# Neural-network predictions for possibly hypothetical materials (not simulated directly)

ML-r2SCAN meta-GGA run on Hf3La3GaBi2 (space group P-62m) finished: percentage of solar radiation absorbed by an opaque slab = 51.1 %
ML-r2SCAN meta-GGA run on Ba3Y9Ag2Pd2 (space group P-31c, #163) finished: percentage of solar radiation absorbed by an opaque slab = 43.5 %
ML-r2SCAN meta-GGA run on Y2Ga3Sb7Pd14 (space group P6/mmm) finished: percentage of solar radiation absorbed by an opaque slab = 39.3 %
ML-r2SCAN meta-GGA run on SnNbGe (space group P4132) finished: percentage of solar radiation absorbed by an opaque slab = 47.1 %